Estimated by a model fitted to DFT

{"formula": "cubic GaSb", "case": "(Cd_Ga–Cᵢ) defect complex", "xc": "surrogate hybrid DFT (HSE06)", "remark": "shallow levels aren't counted", "trap level Et − Ev (+1/−1) [eV]": 0.29}
{"formula": "wurtzite BeO", "sg": "#186", "case": "(Ca_Be–Ga_Be) defect complex", "xc": "ML-predicted hybrid DFT (HSE06)", "Eb (neutral pair from neutral constituents, positive means attraction) [eV]": 0.25}
{"formula": "Si₂N₂O", "sg": "#36", "case": "(N_O–Beᵢ) defect complex", "xc": "ML-estimated hybrid DFT (HSE06)", "Eb (neutral pair from neutral constituents, positive means attraction) [eV]": 3.11}
{"formula": "baddeleyite (ZrO₂)", "case": "(In_Zr–Si_Zr) defect complex", "xc": "ML-estimated hybrid DFT (HSE06)", "remark": "shallow levels aren't counted", "trap level Et − Ev (+1/0) [eV]": 0.58}
{"formula": "θ-Al₂O₃", "sg": "#12", "case": "diffusion of Al-site Cu via Al vacancies, net charge -4", "xc": "ML-predicted DFT (r2SCAN)", "migration barrier [eV]": 2.21}
{"formula": "4H-SiC", "case": "(Cᵢ–Coᵢ) defect complex", "xc": "ML-hybrid DFT (HSE06)", "remark": "shallow levels aren't counted", "acceptor ionization energy (0/−1) [eV]": 2.35}
{"formula": "monoclinic HfO₂", "case": "(Cu_Hf–O_Hf) defect complex", "xc": "ML-estimated hybrid DFT (HSE06)", "remark": "shallow levels aren't counted", "trap level Et − Ev (−3/−4) [eV]": 3.76}
{"formula": "C", "sg": "Fd-3m", "case": "substitutional oxygen impurity next to a substitutional manganese impurity", "xc": "ML-predicted hybrid DFT (HSE06)", "remark": "shallow levels aren't counted", "trap level Et − Ev (+2/+1) [eV]": 0.6}
{"formula": "2H-WSe₂", "sg": "#194", "case": "(N_Se–Mnᵢ) defect complex", "xc": "surrogate hybrid DFT (HSE06)", "Eb (p-type limit, EF = Ev, positive means attraction) [eV]": 1.29}
{"formula": "wurtzite GaN", "sg": "P63mc", "case": "S on N's site next to interstitial Cr", "xc": "ML-predicted hybrid DFT (HSE06)", "remark": "shallow levels aren't counted", "trap level Et − Ev (+2/+1) [eV]": 2.04}
{"formula": "beta-Ga₂O₃", "case": "(As_O–Cl_O) defect complex", "xc": "estimated hybrid DFT (HSE06)", "Eb (Fermi level at the host's own trapped hole's level, positive means attraction) [eV]": -1.11}
{"formula": "c-Si", "case": "(N_Si–Crᵢ) defect complex", "xc": "ML-hybrid DFT (HSE06)", "Eb ((N_Si-Crᵢ)⁺¹ from N_Si⁰ + Crᵢ⁺¹, positive means attraction) [eV]": 1.19}
{"formula": "ceria (CeO₂)", "sg": "#225", "case": "(N_O–Zr_Ce) defect complex", "xc": "ML-hybrid DFT (HSE06)", "Eb (neutral pair from neutral constituents, positive means attraction) [eV]": 0.27}
{"formula": "ZrSiO₄", "sg": "#141", "case": "(Fe_Si–Ge_Zr) defect complex", "xc": "ML-estimated hybrid DFT (HSE06)", "Eb ((Fe_Si-Ge_Zr)⁻⁴ from Fe_Si⁻² + Ge_Zr⁻², positive means attraction) [eV]": -0.79}
{"formula": "hafnon (HfSiO₄)", "case": "(Te_O–Feᵢ) defect complex", "xc": "ML-estimated hybrid DFT (HSE06)", "remark": "shallow levels aren't counted", "trap depth Ec − Et (+5/+3) [eV]": 6.48}
{"formula": "rutile (TiO₂)", "case": "(Al_Ti–Zr_Ti) defect complex", "xc": "ML-estimated hybrid DFT (HSE06)", "remark": "shallow levels aren't counted", "acceptor ionization energy (0/−1) [eV]": 0.37}
{"formula": "α-quartz SiO₂", "case": "(Zn_Si–Vac_Si) defect complex", "xc": "ML-hybrid DFT (HSE06)", "remark": "shallow levels aren't counted", "trap depth Ec − Et (0/−1) [eV]": 5.51}
{"formula": "CdTe", "sg": "F-43m", "case": "Ta migration by the interstitial mechanism, zinc-blende, charge +1", "xc": "estimated hybrid DFT (HSE06)", "migration barrier [eV]": 0.99}
{"formula": "diamond-cubic Ge", "sg": "Fd-3m", "case": "In on Ge's site next to Te on Ge's site", "xc": "ML-hybrid DFT (HSE06)", "Eb ((In_Ge-Te_Ge)⁺¹ from In_Ge⁻¹ + Te_Ge⁺², positive means attraction) [eV]": 0.89}
{"formula": "wurtzite AlN", "case": "(Fe_Al–Sn_Al) defect complex", "xc": "ML-hybrid DFT (HSE06)", "remark": "shallow levels aren't counted", "trap level Et − Ev (0/−2) [eV]": 4.9}
{"formula": "zincblende SiGe", "case": "(Al_Ge–Vac_Ge) defect complex, an ordered alloy", "xc": "surrogate hybrid DFT (HSE06)", "remark": "shallow levels aren't counted", "acceptor ionization energy (0/−1) [eV]": 0.23}
{"formula": "ZnTe", "sg": "F-43m", "case": "Sr on Zn's site next to interstitial O", "xc": "ML-predicted hybrid DFT (HSE06)", "remark": "shallow levels aren't counted", "donor ionization energy (+1/0) [eV]": 2.23}
{"formula": "rhombohedral YOF", "sg": "#166", "case": "diffusion of Y-site Cd via Y vacancies, net charge -4", "xc": "surrogate hybrid DFT (HSE06)", "migration barrier [eV]": 2.72}
{"formula": "wurtzite ZnO", "case": "(F_O–Kᵢ) defect complex", "xc": "estimated hybrid DFT (HSE06)", "Eb ((F_O-Kᵢ)⁺² from F_O⁺¹ + Kᵢ⁺¹, positive means attraction) [eV]": -0.5}